{"formula": "rhombohedral Cr4Al2O9", "sg": "R-3m", "xc": "ML-r2SCAN+U", "average electron effective mass [m₀]": 5}
{"formula": "orthorhombic TiCrAgSe4", "sg": "I212121", "xc": "ML-r2SCAN", "predicted electronic band gap [eV]": 0.1}
{"formula": "Na3TcO4", "sg": "P2/c", "case": "interstitial O", "xc": "ML-DD-RSH-CAM", "remark": "further charges may be stable", "donor level (1+/0) above Ev [eV]": 1.4}
{"formula": "tetragonal SnTl2TeSe4", "sg": "I4/mcm", "xc": "ML-HSE06", "predicted electronic band gap [eV]": 0.7}
{"formula": "hexagonal In5ScS9", "sg": "P63cm", "xc": "ML-HSE06", "high-frequency dielectric constant": 6.7}
{"formula": "Sr2B2O5 (001) (P21/c)/CaF2 (111) (Fm-3m)", "xc": "ML-r2SCAN+rVV10", "remark": "this method failed a lab check", "interfacial work of separation [J m⁻²]": 0.7}
{"formula": "hexagonal Ti3HfBaO9", "sg": "P-6c2", "case": "Hf–Ti antisite pair, charge: 0", "xc": "ML-r2SCAN", "ΔE for site exchange of a nearby atom pair [eV]": 0.2}
{"formula": "YInO3/Ba0.5Pb0.5Zr0.75Ge0.25O3 on KTaO3(001)", "xc": "an ML model of a dielectric-dependent hybrid with spin–orbit coupling", "remark": "this method failed a lab check", "valence band offset of the first layer with respect to the second layer [eV]": -0.4}